Task: estimate the ML-DFT (r2SCAN) result for the (110) face of GaAm3O6 [Cmc2_1].
Answer: surface energy per unit area 0.99 J/m2

Task: estimate the ML-DFT (r2SCAN) result for the (013) face of ScSrCsF6 [Imma].
Answer: surface energy per unit area 0.44 J/m2